Within ML-r2SCAN+U, Gd10Zn6S21 [#42] is found to have a shear modulus of 33.7 GPa.
InTa3N6 [#57] was studied in ML-r²SCAN, where its shear modulus equals 100 GPa.
Within ML-LDA, PdAgBi [#194] is found to have a shear modulus of 20.4 GPa.
Within ML-r²SCAN, Li16Hf4Al3Pb6 [#107] is found to have a shear modulus of 30.1 GPa.
Within ML-r2SCAN+rVV10, Mn7InN2 [P4/mmm] is found to have a shear modulus of 76 GPa.
CaTaAs2 [#166] was studied in ML-r²SCAN, where its shear modulus equals 57 GPa.
BaCdBi [#156] was studied in ML-r²SCAN, where its shear modulus equals 15.0 GPa.
Within ML-r²SCAN, KNb3O6F3 [#146] is found to have a shear modulus of 68 GPa.
Within ML-r²SCAN, MnCuSi [#194] is found to have a shear modulus of 66 GPa.
Within ML-r2SCAN+rVV10, KSi2N3 [Cmc21] is found to have a shear modulus of 120 GPa.
Within ML-r²SCAN, Y2Pt4C [Immm] is found to have a shear modulus of 49 GPa.
Within ML-r2SCAN+rVV10, Ga2Sn2O5 [#62] is found to have a shear modulus of 33.9 GPa.